Machine-learning estimates, not calculations

surrogate r2SCAN+rVV10 run on P63/mmc Ti3Al(10-10) on Pm-3m MgAg(110) finished: interface separation energy = 2.7 J/m²
surrogate r2SCAN+rVV10 run on ZrRu (100)/CaO (100) (remark: this method failed a lab check: work of separation) finished: interface separation energy = 2.4 J/m²
surrogate r2SCAN+rVV10 run on I4/mcm Hf2Ge(211) on Pm-3m HoMg(100) finished: interface separation energy = 2.57 J/m²
surrogate r2SCAN+rVV10 run on TaNi2 (110)/HfB12 (111) finished: interface separation energy = 5.65 J/m²